Formula  Theory  Dens. [g cm⁻³]
amorphous Si11Ga14S75  an ML model of a learned potential  2.19
amorphous Ti75Ta20Si5 oxide  an ML model of a learned potential  4.84
amorphous Y₃₂La₇.₂Ga₀.₈O₆₀  an ML model of a learned potential  5.01
amorphous gallium-germanium-silicon-selenium (11 at.% Ga, 27 at.% Ge, 7 at.% Si and 55 at.% Se)  an ML model of a learned potential  4.42
amorphous Ga56Se44  an ML model of a learned potential  4.64
amorphous Si77La23 oxynitride with 29% N  an ML model of a learned potential  3.61
amorphous Sc₁₄.₈Si₁₄.₅Y₅.₉Al₁.₉O₆₂.₉  an ML model of a learned potential  3.43
amorphous Sb14Si4As69Te13  an ML model of a learned potential  5.08
amorphous arsenic-tellurium-selenium (22 at.% As, 43 at.% Te and 35 at.% Se)  an ML model of a learned potential  5.00
amorphous Si₁₇.₉Y₁₄.₂Al₄.₄O₆₃.₆  an ML model of a learned potential  3.55
amorphous Ga₄₀.₈La₂.₁O₄₂.₂N₁₄.₈  an ML model of a learned potential  4.55
amorphous Al36Si34Y30 oxide  an ML model of a learned potential  3.44
amorphous arsenic-selenium-sulfur (12 at.% As, 7 at.% Se and 81 at.% S)  an ML model of a learned potential  2.41
amorphous Si54Al23Y23 oxide  an ML model of a learned potential  3.05
amorphous gallium-antimony-tellurium-selenium (7 at.% Ga, 11 at.% Sb, 74 at.% Te and 8 at.% Se)  an ML model of a learned potential  5.73
amorphous silicon-arsenic-selenium (26 at.% Si, 27 at.% As and 47 at.% Se)  an ML model of a learned potential  3.43